# Properties predicted by machine learning for real and hypothetical materials (not calculations)

Compound	Symmetry	Functional	CIE L*
Sc₃CN	Cmcm, No. 63	ML-r²SCAN	65.1